O₆Pr₂TiZn (R3̄, #148)
functional: ML-r²SCAN
c-axis hole mass m_h,c: 1.48 mₑ

In₂SSi (I4̄2d, #122)
functional: ML-r2SCAN+rVV10
c-axis hole mass m_h,c: 0.73 mₑ

FLa₃O₇ (Cmcm, #63)
functional: ML-r2SCAN+U
c-axis hole mass m_h,c: 2.63 mₑ

AlBa₈H₈P₇ (R3m, #160)
functional: ML-r2SCAN+rVV10
c-axis hole mass m_h,c: 1.89 mₑ

AgF₁₀Li₂NaPd₂ (Fddd, #70)
functional: ML-r²SCAN
c-axis hole mass m_h,c: 9.7 mₑ

SrPt4S7 (Pmmn)
functional: ML-r2SCAN+rVV10
c-axis hole mass m_h,c: 1.56 mₑ

Cs3LiCo2Br8 (P-3m1)
functional: ML-r2SCAN+U+rVV10
c-axis hole mass m_h,c: 8.1 mₑ

TlAuI2 (R-3m)
functional: ML-r2SCAN+rVV10
c-axis hole mass m_h,c: 0.45 mₑ

ordered BaSr₁.₅Ca₀.₅NiSi₂O₈ (P3m1, #156)
functional: ML-r²SCAN
c-axis hole mass m_h,c: 6.6 mₑ

LaCdAs5O10 (P21/c)
functional: ML-r²SCAN
c-axis hole mass m_h,c: 3.3 mₑ

metatelluric acid (P2₁2₁2₁, #19)
functional: ML-r2SCAN+rVV10
c-axis hole mass m_h,c: 5.3 mₑ

ordered Cs₁.₈Rb₁.₂Ba₂H₇ (P2₁2₁2, #18)
functional: ML-r²SCAN
c-axis hole mass m_h,c: 2.07 mₑ

CsUTaO6 (Imma)
functional: ML-r²SCAN
c-axis hole mass m_h,c: 2.37 mₑ

BrCdK₄O₁₅V₅ (P4, #75)
functional: ML-r²SCAN
c-axis hole mass m_h,c: 7.8 mₑ

C₅H₅I₂N₃ (Pbcn, #60)
functional: ML-r2SCAN+rVV10
c-axis hole mass m_h,c: 1.55 mₑ

Ho2GeO4Se (Pbcm)
functional: ML-r²SCAN
c-axis hole mass m_h,c: 5.1 mₑ

Br₆CsInPb (P312, #149)
functional: ML-r2SCAN+rVV10
c-axis hole mass m_h,c: 22.8 mₑ

GaLiO₄V (Imma, #74)
functional: ML-r²SCAN
c-axis hole mass m_h,c: 6.4 mₑ

FeN₅O₈Si₅ (I4₁/a, #88)
functional: ML-r²SCAN
c-axis hole mass m_h,c: 9.4 mₑ

IN₃Na₁₀ (P6̄m2, #187)
functional: ML-r²SCAN
c-axis hole mass m_h,c: 8.4 mₑ

Ra2SrPoO6 (I4/mmm)
functional: ML-r²SCAN
c-axis hole mass m_h,c: 3.1 mₑ

Ca₂Cl₆Mg (P3̄1m, #162)
functional: ML-r2SCAN+rVV10
c-axis hole mass m_h,c: 0.62 mₑ

Mg3Ga2Cu2PbSe8 (P321)
functional: ML-r²SCAN
c-axis hole mass m_h,c: 2.01 mₑ

CsZnBe3F9 (Fdd2)
functional: ML-r²SCAN
c-axis hole mass m_h,c: 13.6 mₑ